Surrogate-model predictions for materials that may not exist (not simulated directly):

- Al2FeMn2O7Pr6 (Pm-3m, no. 221): ML-r2SCAN meta-GGA (remark: 4f moments left out) log moment slope with log volume 0.48
- Ca3Li3N4Ni4 (Immm, no. 71): ML-r2SCAN meta-GGA log moment slope with log volume 1.13